{"formula": "CaGa2SiN4", "sg": "I-42m, no. 121", "xc": "ML-r2SCAN", "max. longitudinal piezo coefficient e [C/m2]": 0.9}
{"formula": "Bi2Te2S", "sg": "R3m", "xc": "ML-r2SCAN+rVV10 and r2SCAN", "max. longitudinal piezo coefficient e [C/m2]": 0.9}
{"formula": "YPdSb", "sg": "F-43m", "xc": "ML-r2SCAN and HSE06", "max. longitudinal piezo coefficient e [C/m2]": 0.3}
{"formula": "RaLaPS", "sg": "R3c, no. 161", "xc": "ML-r2SCAN+rVV10 and r2SCAN", "max. longitudinal piezo coefficient e [C/m2]": 0.2}
{"formula": "NiSc2O4", "sg": "P4122, no. 91", "xc": "ML-r2SCAN+U and HSE06", "max. longitudinal piezo coefficient e [C/m2]": 0.0}
{"formula": "AcLa3Lu4O12", "sg": "C2, no. 5", "xc": "ML-r2SCAN", "max. longitudinal piezo coefficient e [C/m2]": 0.2}
{"formula": "Sr2ZrTiO6", "sg": "P4mm, no. 99", "xc": "ML-r2SCAN", "max. longitudinal piezo coefficient e [C/m2]": 3.1}
{"formula": "BeFeO(PO4)", "sg": "Cc", "xc": "ML-r2SCAN+U and HSE06", "max. longitudinal piezo coefficient e [C/m2]": 1.0}
{"formula": "SrZn2MoN4", "sg": "Pmn21, no. 31", "xc": "ML-r2SCAN", "max. longitudinal piezo coefficient e [C/m2]": 0.6}
{"formula": "Li3MoO3F3", "sg": "R3, no. 146", "xc": "ML-r2SCAN", "max. longitudinal piezo coefficient e [C/m2]": 0.9}
{"formula": "ZnGa2GeAs4", "sg": "I-42m", "xc": "ML-r2SCAN", "max. longitudinal piezo coefficient e [C/m2]": 0.2}
{"formula": "Co3MnSe4", "sg": "P-43m, no. 215", "xc": "ML-r2SCAN+U and PBEsol+U", "max. longitudinal piezo coefficient e [C/m2]": 0.3}
{"formula": "SrHg3Si4O12", "sg": "C2, no. 5", "xc": "ML-r2SCAN", "max. longitudinal piezo coefficient e [C/m2]": 0.3}
{"formula": "MnGaAlS4", "sg": "Pmc21", "xc": "ML-r2SCAN+rVV10 and HSE06", "max. longitudinal piezo coefficient e [C/m2]": 0.2}
{"formula": "Mg9Be7Mo3C2N14", "sg": "P1", "xc": "ML-r2SCAN", "max. longitudinal piezo coefficient e [C/m2]": 0.9}
{"formula": "Nb2Ir2GaSb", "sg": "I-42d", "xc": "ML-r2SCAN", "max. longitudinal piezo coefficient e [C/m2]": 0.6}
{"formula": "Cd2ZnTe3", "sg": "Imm2, no. 44", "xc": "ML-r2SCAN", "max. longitudinal piezo coefficient e [C/m2]": 0.1}
{"formula": "PtHfO4", "sg": "I41md", "xc": "ML-r2SCAN", "max. longitudinal piezo coefficient e [C/m2]": 0.2}
{"formula": "Al4GaFeP6O24", "sg": "P63, no. 173", "xc": "ML-r2SCAN+U and HSE06", "max. longitudinal piezo coefficient e [C/m2]": 0.1}
{"formula": "SrMg2Al2BiP", "sg": "Fdd2, no. 43", "xc": "ML-r2SCAN+rVV10 and r2SCAN", "max. longitudinal piezo coefficient e [C/m2]": 0.3}
{"formula": "ScAuPb", "sg": "F-43m", "xc": "ML-r2SCAN", "max. longitudinal piezo coefficient e [C/m2]": 0.2}
{"formula": "CaBe2WN4", "sg": "Pmn21, no. 31", "xc": "ML-r2SCAN", "max. longitudinal piezo coefficient e [C/m2]": 0.8}
{"formula": "Pd2PO4", "sg": "Fdd2, no. 43", "xc": "ML-r2SCAN+U and HSE06", "max. longitudinal piezo coefficient e [C/m2]": 0.5}
{"formula": "Sr3SiO5 (tristrontium silicate)", "sg": "P63mc, no. 186", "xc": "ML-r2SCAN", "max. longitudinal piezo coefficient e [C/m2]": 0.9}
{"formula": "Ba2OSe", "sg": "Ima2", "xc": "ML-r2SCAN+rVV10 and r2SCAN", "max. longitudinal piezo coefficient e [C/m2]": 0.7}
{"formula": "NaBa3Sr6Gd3PtTe12", "sg": "P1, no. 1", "xc": "ML-r2SCAN", "max. longitudinal piezo coefficient e [C/m2]": 0.2}
{"formula": "ZnInAlSe2S2", "sg": "C2, no. 5", "xc": "ML-r2SCAN", "max. longitudinal piezo coefficient e [C/m2]": 0.3}
{"formula": "Sr3In6Ga5As3Se15", "sg": "Pmm2, no. 25", "xc": "ML-r2SCAN", "max. longitudinal piezo coefficient e [C/m2]": 0.2}
{"formula": "Cs2BiSb", "sg": "P212121", "xc": "ML-r2SCAN", "max. longitudinal piezo coefficient e [C/m2]": 0.1}
{"formula": "RhGa2N3", "sg": "Cmc21", "xc": "ML-r2SCAN", "max. longitudinal piezo coefficient e [C/m2]": 0.8}
{"formula": "CuCoP2O7", "sg": "P1, no. 1", "xc": "ML-r2SCAN+U and HSE06", "max. longitudinal piezo coefficient e [C/m2]": 1.1}
{"formula": "BaNi(CO3)F2", "sg": "P63, no. 173", "xc": "ML-r2SCAN+U and HSE06", "max. longitudinal piezo coefficient e [C/m2]": 0.2}